# Output of a DFT surrogate for real and hypothetical materials

ML-r²SCAN run on InP(001) covered by Pd5B2 finished: γ_int = 0.43 J m-2
ML-r²SCAN+U run on monoclinic Mn1 O6 Sb2 Te1 in No. 15 (remark: without LO-TO splitting) finished: highest Γ-point phonon frequency = 748 cm⁻¹
ML-r²SCAN+rVV10 with HSE06 band edges run on orthorhombic Ni3B(011) on a cubic ZnGa2O4(100) substrate (remark: this method failed a lab check) finished: φBn = 0.94 eV
ML-r²SCAN with HSE06 band edges run on monoclinic B2 O6 Ra1 Sn1 in No. 8, K replacing Ra (K_Ra), in the growth that favours it most (remark: further charges may be stable) finished: formation energy ΔEf with the Fermi level at the center of the bandgap = 0.28 eV
ML-r²SCAN+U run on monoclinic Bi1 Cr1 Ga2 O6 in No. 15 finished: me* = 1.80 mₑ
ML-r²SCAN run on orthorhombic Ag2 Bi1 F5 in No. 63 finished: me* = 1.03 mₑ
ML-r²SCAN+rVV10 run on O8H6P4 in P-4m2 finished: me* = 1.77 mₑ
ML-r²SCAN+rVV10 run on a-Si58C30W12 (2.358 g/cm3) (remark: a learned potential made the glass) finished: formation energy = 0.26 eV per atom
ML-HSE run on HgIn4Te3 in C2/m finished: estimated electronic band gap = 0.00 eV
ML-r²SCAN with HSE06 band edges run on Ni3B on AlSb(110) (remark: this method failed a lab check) finished: φBn = 0.89 eV
ML-r²SCAN+rVV10 with HSE06 band edges run on orthorhombic Cd2GeAs4(100) grown on orthorhombic GeS(100), fit 2 finished: hole barrier from the film into the substrate = 0.32 eV
ML-r²SCAN on a learned potential's paths run on ZrPt5Sb in P4/mmm, Pt migration by the interstitial mechanism, path: the easiest finished: Em = 1.12 eV